Output of a DFT surrogate for real and hypothetical materials (not calculations).

[ML-r2SCAN+rVV10] Ir(111) on NbN(001) (rock salt structure) (remark: this method failed a lab check): work of separation = 3.60 J/m²
[ML-r2SCAN and r2SCAN+rVV10] C13H16N4O2 (C2/c): static dielectric constant = 3.97
[ML-r2SCAN] Cu4P2Sm (R-3m): plasma frequency = 4.18 eV
[ML-r2SCAN+rVV10] Tl(0001) on Ti-terminated Ti2SnC(0001) (211 MAX structure) (remark: this method failed a lab check): work of separation = 2.46 J/m²
[ML-r2SCAN+rVV10] CrNi2Se6 (C2/m): bulk modulus = 44.2 GPa
[ML-r2SCAN+rVV10] CuSn3 (P63/m): bulk modulus = 60 GPa
[ML-r2SCAN] Ta/AlN(0001) metal-semiconductor junction: interface energy = 2.03 J/m²
[ML-HSE06] Ge2LiO6Sc (P2_1/c): predicted band gap = 5.72 eV
[ML-r2SCAN+rVV10 with HSE06 band edges] Nb(110) on LiGaO2(100) (β-NaFeO2 structure): electron barrier = 0.94 eV
[ML-r2SCAN+rVV10] amorphous Sb21Ge26Ag43Te10 (remark: a learned potential made the glass): Young's modulus = 44.6 GPa
[ML-r2SCAN+rVV10] amorphous N80Mo20 oxide (remark: a learned potential made the glass): formation energy = -1.32 eV/atom
[ML-r2SCAN] HfO6SbSc (P-31c): hole mass = 3.4 m_e
[ML-r2SCAN] CsO3ReS (P2_1/c): predicted band gap = 3.42 eV
[an ML model of the study of adsorption in HSE06+D4 (starting from r2SCAN's structures)] B2AsP (Pmc21), (010) surface: adsorption energy of H by HSE06+D4 = -0.12 eV
[ML-r2SCAN+D3] amorphous Ge15Ga25S49Se11 (remark: a learned potential made the glass): predicted gap without tail states = 2.22 eV
[ML-r2SCAN] CuTe8Ti4 (P3m1): predicted band gap = 0.00 eV
[ML-r2SCAN] F8RuZr (P4/mmm): mean lattice thermal conductivity with one isotope of each element at 300 K by the Boltzmann equation in r2SCAN = 2.95 W/(m K)
[ML-r2SCAN] LaTa on amorphous HfO2 (remark: a learned potential made the glass): unrelaxed work of separation = 2.83 J/m²
[ML-r2SCAN] Al2O3 with a largely disordered TiZr overlayer (remark: a learned potential made the glass): unrelaxed work of separation = 4.36 J/m²
[ML-r2SCAN+rVV10 with HSE06 band edges] Ba2ZrO4(001) deposited on BaAu2P4(001): valence offset (film less substrate) = -2.06 eV
[ML-r2SCAN] Pd3RuY4 (I4/mmm): formation energy = -0.76 eV/atom
[an ML model of the study of adsorption in HSE06 (starting from r2SCAN+rVV10's structures)] As2Se2Te (R-3m), (01-12) facet: adsorption energy of H by HSE06 = 0.61 eV
[ML-r2SCANh] Mg8Cd3ZnSe12 (P1): formation energy = -1.27 eV/atom
[ML-HSE06] Ag3F7Ir (Cm): electronic permittivity = 3.27
[ML-r2SCAN+rVV10] CsLaS3Tl2 (P2_1/m): bulk modulus = 23.4 GPa
[ML-r2SCAN+rVV10] Sb8S9 (R-3m), neutral S vacancy, S-rich: formation energy = 1.30 eV
[ML-HSE06] CuO2 (I4/m), (110) surface, from the bulk band edges: ionization potential = 7.49 eV
[ML-HSE06] Al4In8Sn3Te21 (C2): formation energy = -0.43 eV/atom
[ML-r2SCAN+U] BeMgO8Ti2V2 (Pc), (100) facet: ionization potential = 3.49 eV
[ML-HSE06] Hf5N8Sc2 (Immm): predicted band gap = 0.00 eV
[ML-HSE06+SOC] ZnSe0.875S0.125/Al0.0625In0.9375P heterojunction, (001) orientation, at the in-plane lattice constant of GaAs (remark: this method failed a lab check): electron barrier from the first layer into the second = -0.23 eV
[ML-r2SCAN with HSE06's shift] a-ZrO2–PbO–TiO2 (75 mol% ZrO2, 16 mol% PbO, 9 mol% TiO2) (remark: a learned potential made the glass; this method failed a lab check): predicted Tauc gap = 4.07 eV